Approximate values from a learned model for materials that may not exist.

AlGa4Bi7I4O16 (P-1)
functional: ML-r²SCAN+rVV10
bulk modulus: 48 GPa

H12C11N6O10 (P1)
functional: ML-r²SCAN+rVV10
bulk modulus: 21 GPa

YZr2Sn2RhS9 (P-1)
functional: ML-r2SCAN
bulk modulus: 43 GPa

Sr3Rh2Cu (P42/mcm)
functional: ML-r2SCAN
bulk modulus: 44 GPa

Ca4MgO5 (R-3m)
functional: ML-r2SCAN
bulk modulus: 124 GPa

LiMn3Sc2S6 (P3m1)
functional: ML-r²SCAN+rVV10
bulk modulus: 67 GPa

BaSn2S5 (Pccn)
functional: ML-r²SCAN+rVV10
bulk modulus: 38 GPa

Lu3CaC (Pm-3m)
functional: ML-r2SCAN
bulk modulus: 58 GPa

YTiBiO5 (P21)
functional: ML-r2SCAN
bulk modulus: 95 GPa

Ti3NbGa2C2 (P3m1)
functional: ML-r2SCAN
bulk modulus: 162 GPa

Na15Au25S12O8 (I4/mcm)
functional: ML-r2SCAN
bulk modulus: 45 GPa

Ti8V16IrAu7 (Cmcm)
functional: ML-r2SCAN
bulk modulus: 153 GPa

Mg2Ti4InGa4Sn3 (P4/mbm)
functional: ML-r2SCAN
bulk modulus: 88 GPa

I2Se (C2/m)
functional: ML-r2SCAN
bulk modulus: 9 GPa

TaNbRu2Sb2 (Pm)
functional: ML-r2SCAN
bulk modulus: 183 GPa

Ge23H28F2O5 (C2)
functional: ML-r²SCAN+rVV10
bulk modulus: 15 GPa